Machine-learning estimates, not calculations

## YPO₄(100) covered by W₂C(101)
ML-estimated r²SCAN+rVV10 results
remark: this method failed a lab check: work of separation
W_sep: 1.53 J/m2

## MoO₃(100) covered by ZnAs(100)
ML-estimated r²SCAN+rVV10 results
W_sep: 0.46 J/m2

## Pb(111)/TiAl-terminated antiperovskite-structured Ti₃AlN(001) stack
ML-estimated r²SCAN+rVV10 results
remark: this method has passed no lab check, and failed one on pairs that react
W_sep: 1.64 J/m2

## Ni₂In₃(10-10) covered by Hf(10-10)
ML-estimated r²SCAN+rVV10 results
W_sep: 3.51 J/m2

## CoB(110) covered by α-W(100)
ML-estimated r²SCAN+rVV10 results
W_sep: 5.7 J/m2

## RuGa₂(001) covered by Ir(111)
ML-estimated r²SCAN+rVV10 results
remark: this method failed a lab check: work of separation
W_sep: 4.76 J/m2

## Ca(111)/scheelite-structured SrMoO₄(001) stack
ML-estimated r²SCAN+rVV10 results
remark: this method failed a lab check: a work of adhesion's change between two substrates
W_sep: 1.27 J/m2

## R-3m NaYS2(0001) on R-3m RbLuSe2(0001)
ML-estimated r²SCAN+rVV10 results
W_sep: 1.05 J/m2

## Cmmm Ta5B6(010) on Fm-3m Mg2Sn(110)
ML-estimated r²SCAN+rVV10 results
remark: this method failed a lab check: work of separation
W_sep: 2.39 J/m2

## Ba(110)/Ti-terminated 211 MAX-structured Ti₂AlN(0001) stack
ML-estimated r²SCAN+rVV10 results
remark: this method has passed no lab check, and failed one on pairs that react
W_sep: 2.02 J/m2

## Cu₃PSe₄(010) covered by ThN(111)
ML-estimated r²SCAN+rVV10 results
remark: this method failed a lab check: work of separation
W_sep: 3.38 J/m2

## Ba(110)/N-terminated TaN(10−12) (tungsten carbide type) stack
ML-estimated r²SCAN+rVV10 results
remark: this method has passed no lab check, and failed one on pairs that react
W_sep: 2.23 J/m2

## Pm-3m MgAu(110) on P63/mcm Hf5Ge3(10-10)
ML-estimated r²SCAN+rVV10 results
W_sep: 2.98 J/m2

## Pd₃P₂S₈(0001) covered by CrO₂(100)
ML-estimated r²SCAN+rVV10 results
remark: this method failed a lab check: work of separation
W_sep: 0.45 J/m2

## SrSe(100) covered by Zr₂Si(101)
ML-estimated r²SCAN+rVV10 results
remark: this method failed a lab check: work of separation
W_sep: 1.23 J/m2

## VH₂(111) covered by Sn(101)
ML-estimated r²SCAN+rVV10 results
W_sep: 1.15 J/m2

## Rh(110) covered by Y₂BiO₂(001)
ML-estimated r²SCAN+rVV10 results
W_sep: 3.41 J/m2

## B₆As(10-11) covered by TlBiS₂(10-14)
ML-estimated r²SCAN+rVV10 results
W_sep: 1.4 J/m2

## Bi(01-12) covered by PrPt₂(110)
ML-estimated r²SCAN+rVV10 results
W_sep: 1.69 J/m2

## P4mm PbTiO3(210) on Pm-3m BaZrO3(100)
ML-estimated r²SCAN+rVV10 results
W_sep: 1.79 J/m2

## InP(100) covered by CoGa(110)
ML-estimated r²SCAN+rVV10 results
remark: this method failed a lab check: work of separation
W_sep: 2.15 J/m2

## Pa-3 PdAs2(100) on F-43m VFeSb(100)
ML-estimated r²SCAN+rVV10 results
remark: this method failed a lab check: work of separation
W_sep: 2.8 J/m2

## CaTe(100) covered by FeSi(100)
ML-estimated r²SCAN+rVV10 results
W_sep: 1.51 J/m2

## Pnma Sr2Si(010) on Pnma BaCu2Se2(001)
ML-estimated r²SCAN+rVV10 results
W_sep: 2.29 J/m2

## Pnma Pd3B(010) on Pnma Ca2Si(001)
ML-estimated r²SCAN+rVV10 results
remark: this method failed a lab check: work of separation
W_sep: 2.35 J/m2

## Ti₂GaC(0001) covered by Pb(100)
ML-estimated r²SCAN+rVV10 results
W_sep: 2.65 J/m2

## BaTe₃(001) covered by BaNb₄O₆(001)
ML-estimated r²SCAN+rVV10 results
remark: this method failed a lab check: work of separation
W_sep: 0.72 J/m2

## ErMg(111) covered by Ti₃O(10-10)
ML-estimated r²SCAN+rVV10 results
W_sep: 2.83 J/m2

## SiO₂(101) (I-42d) covered by RuAl(100)
ML-estimated r²SCAN+rVV10 results
remark: this method failed a lab check: work of separation
W_sep: 2.53 J/m2

## K₂PtS₂(001) covered by Pd(110)
ML-estimated r²SCAN+rVV10 results
remark: this method failed a lab check: work of separation
W_sep: 0.72 J/m2

## SiS₂(100) covered by Sb₂Te₂Se(0001)
ML-estimated r²SCAN+rVV10 results
W_sep: 0.14 J/m2

## NiAl(110)/rock salt-structured NbC(110) stack
ML-estimated r²SCAN+rVV10 results
remark: this method has passed no lab check, and failed one on pairs that react
W_sep: 3.33 J/m2